A machine-learned model estimated all of the following values to approximate the stated functional; they are not calculations or measurements. Some random noise has been added.

ML-estimated HSE06 pair binding energy (neutral charge states, negative if unbound) for Sc at a site normally held by Si with Sb occupying one Ge site as its nearest neighbour in SiGe, ordered as zinc blende (the real alloy is random): about 1.9 eV.
Question: For a vacancy left by a missing O atom paired with one Sc atom in place of a host Ti atom at nearest-neighbour distance in anatase TiO2, what is the binding energy (cost of moving the two defects far apart, all species neutral) in ML-estimated HSE06? Answer: 2.6 eV.
System: Fe(110) in contact with rock salt-type CaO(001) across an interface containing 13.1 atoms/nm² of C (remark: this method failed a lab check: a work of adhesion's change between two substrates); functional: ML-estimated r2SCAN+rVV10; separation energy per unit area (after relaxation, impurity kept on the side that minimizes the energy): 0.7 J/m².
For the defect-defect binding energy of a defect pair in polar orthorhombic HfO2 with an extra N atom between lattice sites next to an extra Fe atom between lattice sites (remark: all defects neutral), ML-estimated HSE06 yields 4.5 eV.
